Estimated by a model fitted to DFT

estimated r2SCAN+rVV10 predicts that cuprite cuprous oxide (111) on top of tetragonal barium calcium tungstate (101) has a work of separation W_sep of 1.1 J/m^2.

estimated r2SCAN+rVV10 gives Fm-3m LiCl(100) on R-3m BaTiF6(01-12) a work of separation W_sep of 0.5 J/m^2.

estimated r2SCAN+rVV10 gives cubic TbHg(110) on top of cubic silicon(100) (remark: this method failed a lab check: work of separation) a work of separation W_sep of 2.3 J/m^2.

estimated r2SCAN+rVV10 gives monoclinic ditellurium pentoxide (101̄) on top of rhombohedral RbTbS₂(101̄4) a work of separation W_sep of 1 J/m^2.

estimated r2SCAN+rVV10 gives Pm-3m NiAl(110) on P63mc MoN(11-20) a work of separation W_sep of 2.9 J/m^2.

estimated r2SCAN+rVV10 gives rhombohedral nickel carbide (112̄3) on top of hexagonal rhenium(101̄0) a work of separation W_sep of 4.8 J/m^2.

estimated r2SCAN+rVV10 predicts that tetragonal Ta₅Ge₃(110) on top of rutile cobalt(II) fluoride (101) (remark: this method failed a lab check: work of separation) has a work of separation W_sep of 2.1 J/m^2.

estimated r2SCAN+rVV10 gives tetragonal Pd₄Se(110) on top of tetragonal zirconium silicon sulfide (001) a work of separation W_sep of 1.7 J/m^2.

estimated r2SCAN+rVV10 gives Mn5Si3-type Y₅Si₃(0001) on top of trigonal SrMg₂Sb₂(0001) (remark: this method failed a lab check: work of separation) a work of separation W_sep of 2.1 J/m^2.

estimated r2SCAN+rVV10 gives rhombohedral HgIn(101̄4) on top of rock-salt holmium arsenide (100) a work of separation W_sep of 1.1 J/m^2.

estimated r2SCAN+rVV10 gives Fd-3m TiW(111) [bcc (111)] on P42/mnm CoGa3(111) a work of separation W_sep of 4.1 J/m^2.

estimated r2SCAN+rVV10 predicts that R-3m MoB2(10-14) on P63/mmc Ti3SiC2(0001) has a work of separation W_sep of 4.8 J/m^2.

estimated r2SCAN+rVV10 predicts that tetragonal SrNb₄O₆(001) on top of rhombohedral Zr₃O(0001) has a work of separation W_sep of 2.4 J/m^2.

estimated r2SCAN+rVV10 predicts that iridium(111) deposited on B-terminated rhombohedral MoB2-type molybdenum diboride (0001) (remark: this method has passed no lab check, and failed one on pairs that react) has a work of separation W_sep of 4.1 J/m^2.

estimated r2SCAN+rVV10 gives Pm-3n W(110) on Pmmn TaNi3(010) a work of separation W_sep of 5.4 J/m^2.

estimated r2SCAN+rVV10 gives tetragonal titanium aluminide (101) on top of rhombohedral gallium oxide (0001) (remark: this method failed a lab check: work of separation) a work of separation W_sep of 2.2 J/m^2.

estimated r2SCAN+rVV10 gives cubic scandium trialuminide (110) on top of rhombohedral RbHoS₂(101̄4) (remark: this method failed a lab check: work of separation) a work of separation W_sep of 1.1 J/m^2.

estimated r2SCAN+rVV10 predicts that L10 NbIr(101) on top of hexagonal copper aluminum oxide (112̄0) (remark: this method failed a lab check: work of separation) has a work of separation W_sep of 2.3 J/m^2.

estimated r2SCAN+rVV10 gives fcc actinium(110) on top of spinel zinc chromite (110) (remark: this method failed a lab check: work of separation) a work of separation W_sep of 3.2 J/m^2.

estimated r2SCAN+rVV10 gives Pbam Ru5Si3(010) on P6/mmm TaB2(0001) a work of separation W_sep of 5.3 J/m^2.

estimated r2SCAN+rVV10 predicts that rhombohedral LaCuO₃(101̄4) on top of tetragonal tantalum dioxide (100) has a work of separation W_sep of 3.1 J/m^2.

estimated r2SCAN+rVV10 gives α-Pt₂Si(100) on top of cubic magnesium aluminate (100) (remark: this method failed a lab check: work of separation) a work of separation W_sep of 1.5 J/m^2.

estimated r2SCAN+rVV10 gives Pm-3m YPt3(111) on Fm-3m Ac(110) a work of separation W_sep of 2.8 J/m^2.

estimated r2SCAN+rVV10 predicts that bcc molybdenum(111) on top of hexagonal cadmium(0001) has a work of separation W_sep of 2.4 J/m^2.